## amorphous W78Ni22
ML-r2SCAN results
remark: a learned potential made the glass
E_form: 0.33 eV per atom

## Ru (P6₃/mmc, hexagonal), Ag at infinite dilution
ML-r2SCAN results
heat of solution with respect to the pure elemental solute: 2.03 eV

## LaBTeSe (Cc)
ML-r2SCAN results
optical dielectric constant calculated with r2SCAN: 9.4

## a-Si–La–In–O–N (20.5 at.% Si, 9.5 at.% La, 8 at.% In, 52.2 at.% O and 9.9 at.% N)
ML-r2SCAN results
remark: a learned potential made the glass
static dielectric constant: 12.7

## InAlAs (In fraction 0.4375)/InGaAs (In fraction 0.5) heterojunction, pseudomorphic on In₀.₈₁₂₅Ga₀.₁₈₇₅As(001)
ML-HSE06 + SOC results
remark: this method failed a lab check
conduction band step from In₀.₄₃₇₅Al₀.₅₆₂₅As to In₀.₅Ga₀.₅As: -0.59 eV

## RbCrUO₆ (P2₁/c, monoclinic)
ML-r2SCAN+U+rVV10 results
conduction-band effective mass: 18.0 m_0

## Mg2Nb3Ni17Zn6 (P4/mmm), (001) surface
ML-r2SCAN results
r²SCAN ΔE_ads(H): -0.55 eV

## K₂Sr₃Si₈ (P-43m, cubic)
ML-r2SCAN+rVV10 results
K0: 38.6 GPa